Surrogate-model predictions

NbAs2(10-1) covered by HfSiS(001) | surrogate r²SCAN+rVV10 | ideal work of separation (W_sep): 0.62 J m⁻²
Mo(110) on Ga-ended Ti2GaC(0001) (211 MAX structure) | surrogate r²SCAN+rVV10 (remark: this method has passed no lab check, and failed one on pairs that react) | separation work: 4.18 J m⁻²
SrMg2As2(0001) covered by ZrSe3(101) | surrogate r²SCAN+rVV10 | ideal work of separation (W_sep): 0.49 J m⁻²
Ar(100) covered by TaN(10-10) (P-6m2) | surrogate r²SCAN+rVV10 (remark: this method failed a lab check: work of separation) | ideal work of separation (W_sep): 0.19 J m⁻²
InPO4(011) covered by TmMg(100) | surrogate r²SCAN+rVV10 (remark: this method failed a lab check: work of separation) | ideal work of separation (W_sep): 3.75 J m⁻²
Pmmn RuB2(001) on P3221 SiO2(01-11) | surrogate r²SCAN+rVV10 (remark: this method failed a lab check: work of separation) | ideal work of separation (W_sep): 1.84 J m⁻²
TiO2(100) (P4_2/mnm) covered by K2O(111) | surrogate r²SCAN+rVV10 | ideal work of separation (W_sep): 0.54 J m⁻²
Pt(111) covered by Ta3AlC2(0001) | surrogate r²SCAN+rVV10 | ideal work of separation (W_sep): 6.1 J m⁻²
CsH(100) covered by Na2PtO2(010) | surrogate r²SCAN+rVV10 | ideal work of separation (W_sep): 0.54 J m⁻²
Zr3Al3C5(0001) covered by V2GaC(0001) | surrogate r²SCAN+rVV10 | ideal work of separation (W_sep): 3.49 J m⁻²
F-43m BeS(110) on Pn-3m Cu2O(110) | surrogate r²SCAN+rVV10 | ideal work of separation (W_sep): 1.2 J m⁻²
TiTe2(0001) covered by HfIr3(100) | surrogate r²SCAN+rVV10 | ideal work of separation (W_sep): 1.95 J m⁻²
BaBiO3(10-1) covered by SrS(100) | surrogate r²SCAN+rVV10 | ideal work of separation (W_sep): 0.8 J m⁻²
R-3m PtCoO2(01-12) on R-3m Ba3P2O8(0001) | surrogate r²SCAN+rVV10 (remark: this method failed a lab check: work of separation) | ideal work of separation (W_sep): 0.47 J m⁻²
Fm-3m YH2(111) on I-42m Cu2CdSiTe4(001) | surrogate r²SCAN+rVV10 (remark: this method failed a lab check: work of separation) | ideal work of separation (W_sep): 0.85 J m⁻²
Y2C3(100) covered by Ag(100) | surrogate r²SCAN+rVV10 | ideal work of separation (W_sep): 1.62 J m⁻²
Ni3Se2(10-11) covered by NbC(100) | surrogate r²SCAN+rVV10 | ideal work of separation (W_sep): 1.18 J m⁻²
AgGaS2(101) covered by Zr3Te(100) | surrogate r²SCAN+rVV10 (remark: this method failed a lab check: work of separation) | ideal work of separation (W_sep): 2.46 J m⁻²
TiO(20-1) covered by SrSn2As2(0001) | surrogate r²SCAN+rVV10 | ideal work of separation (W_sep): 0.94 J m⁻²
ZnF2(110) covered by Th(100) | surrogate r²SCAN+rVV10 (remark: this method failed a lab check: work of separation) | ideal work of separation (W_sep): 2.34 J m⁻²
cubic C(100) covered by Sr3P2O8(01-12) | surrogate r²SCAN+rVV10 | ideal work of separation (W_sep): 0.91 J m⁻²
NiAl(110)/B-terminated Ta2B(001) (CuAl2 structure) | surrogate r²SCAN+rVV10 (remark: this method has passed no lab check, and failed one on pairs that react) | separation work: 3.59 J m⁻²
Ru4Si3(010) covered by Ta5N6(0001) | surrogate r²SCAN+rVV10 | ideal work of separation (W_sep): 3.16 J m⁻²
NbFeSb(110) covered by ThNi2(10-10) | surrogate r²SCAN+rVV10 (remark: this method failed a lab check: work of separation) | ideal work of separation (W_sep): 3.7 J m⁻²
CuSe2(101) covered by CoPt(101) | surrogate r²SCAN+rVV10 | ideal work of separation (W_sep): 1.92 J m⁻²
LaRh(010) covered by Pt2Si3(10-10) | surrogate r²SCAN+rVV10 | ideal work of separation (W_sep): 2.83 J m⁻²
P63/mmc Ti2InN(0001) on F-43m ZnSe(110) | surrogate r²SCAN+rVV10 (remark: this method failed a lab check: work of separation) | ideal work of separation (W_sep): 2.67 J m⁻²
SiO2(001) (I-42d) covered by SnO2(100) | surrogate r²SCAN+rVV10 | ideal work of separation (W_sep): 1.54 J m⁻²
FeCo(110) covered by ThIr5(11-21) | surrogate r²SCAN+rVV10 | ideal work of separation (W_sep): 4.24 J m⁻²
AuZn(111) covered by Zr2Ni(110) | surrogate r²SCAN+rVV10 | ideal work of separation (W_sep): 3.53 J m⁻²
LaMg2(111) covered by RuAl(110) | surrogate r²SCAN+rVV10 | ideal work of separation (W_sep): 3.02 J m⁻²
MgBr2(0001) covered by TaS3(10-1) | surrogate r²SCAN+rVV10 (remark: this method failed a lab check: work of separation) | ideal work of separation (W_sep): 0.16 J m⁻²